Machine-learning estimates, not calculations

Q: What does estimated r²SCAN+rVV10 give for mullite-type Bi2Al4O9(100) covered by hexagonal Hf5Si3(10-10) (remark: this method failed a lab check: work of separation)?
A: The ideal work of separation is 2.23 J/m^2.

Task: estimate the estimated r²SCAN+rVV10 result for orthorhombic PbBr2(001) covered by 413 MAX phase AlTi4N3(0001) (remark: this method failed a lab check: work of separation).
Answer: ideal work of separation 1.97 J/m^2

Task: estimate the estimated r²SCAN+rVV10 result for hexagonal YB2(10-11) covered by orthorhombic BaPd(111).
Answer: ideal work of separation 1.64 J/m^2

Task: estimate the estimated r²SCAN+rVV10 result for thortveitite-type Lu2Si2O7(010) covered by tetragonal CuAlS2(101).
Answer: ideal work of separation 0.96 J/m^2

Task: estimate the estimated r²SCAN+rVV10 result for hexagonal YCuO2(11-22) covered by orthorhombic Rh2S3(100).
Answer: ideal work of separation 1.54 J/m^2

Q: What does estimated r²SCAN+rVV10 give for monoclinic ScTaO4(010) covered by hexagonal Nd2O3(01-11)?
A: The ideal work of separation is 1.37 J/m^2.

Task: estimate the estimated r²SCAN+rVV10 result for Fm-3m Ir2P(110) on P4132 Nb3Al2C(110).
Answer: ideal work of separation 4.52 J/m^2

Task: estimate the estimated r²SCAN+rVV10 result for P63/mcm Sc5Si3(10-10) on I4/mmm In(110).
Answer: ideal work of separation 2.15 J/m^2

Q: What does estimated r²SCAN+rVV10 give for tetragonal SnF4(001) covered by tetragonal BiOBr(001)?
A: The ideal work of separation is 0.23 J/m^2.

Q: What does estimated r²SCAN+rVV10 give for cubic AuZn(100) covered by rock-salt ThGe(100)?
A: The ideal work of separation is 2.39 J/m^2.

Task: estimate the estimated r²SCAN+rVV10 result for trigonal Sb2Te(0001) covered by B32 LiGa(100).
Answer: ideal work of separation 0.87 J/m^2

Task: estimate the estimated r²SCAN+rVV10 result for P63/mmc Pt2B(0001) on C2/c ZnSiO3(100) (remark: this method failed a lab check: work of separation).
Answer: ideal work of separation 1.68 J/m^2